## Ag(111)/single-layer ZrSe₂ contact
ML-r2SCAN+rVV10 results
ideal work of separation (unrelaxed): 0.84 J/m^2

## orthorhombic AlBaNdSe₅Sr in Fmmm, Vac_{Sr}× defect, Sr-rich
ML-r²SCAN results
ΔE_f: 6.41 eV